Calculated results with some random noise added

{"formula": "monoclinic HfO2", "case": "Si replacing a Hf atom next to substitutional Y on the Hf sublattice", "xc": "approximate HSE06", "remark": "the host may rearrange around Si_Hf–Y_Hf(+1)", "charge transition level (+1/0) below the conduction band minimum [eV]": 5.76}
{"formula": "α-Al2O3", "case": "complex of substitutional C on the O sublattice and Ti substituting for Al", "xc": "approximate HSE06", "remark": "C_O–Ti_Al(+5) may not be converged; C_O–Ti_Al(+4) may not be converged", "distance of the +5/+4 level below the conduction band [eV]": 6.67}
{"formula": "silicon", "case": "vacant silicon site beside a carbon atom occupying a silicon site", "xc": "approximate HSE06", "charge transition level (-1/-2) below the conduction band minimum [eV]": 0.11}